Formula	Space group	System	Theory	Result
CaAgScTe3	C2/m	neutral Te vacancy, Te-rich	ML-r2SCAN+rVV10	formation energy 2.18 eV
Hf6Co8Be15	R3m	-	ML-r²SCAN	G-modulus 85 GPa